Machine-learning estimates, not calculations

crystal & space group & system & method & result \\
\hline
HfZrO$_4$ & Pc & vacant Zr site adjacent to a Li interstitial defect, ordered alloy & ML-predicted HSE06 & binding energy of the complex (positive means attraction) for ($\mathrm{Va_{Zr}}$–$\mathrm{Li_{i}}$)$^{×}$ from $\mathrm{Va_{Zr}}$′ + $\mathrm{Li_{i}}^{•}$ 1.91 eV \\
alpha-quartz SiO$_2$ & - & Fe interstitial defect adjacent to a Li interstitial defect & estimated HSE06 & binding energy of the complex (positive means attraction) for Fermi level at the valence band maximum -1.74 eV \\